Estimated by a model fitted to DFT

Pm-3m Ti₃InN (100)/Pa-3 PtP₂ (100) interface by ML-r2SCAN+rVV10 (remark: this method failed a lab check: work of separation) → ideal work of separation 3.66 J m-2